1. Pd2Bi4In3 (space group P-62m): ML-r2SCAN meta-GGA interband ε2 (0.75 eV) 81
2. Fm-3m NaF(100) deposited on Pnma Ca2SiO4(110): ML-r²SCAN+rVV10 with HSE06 band edges conduction offset (film less substrate) 0.31 eV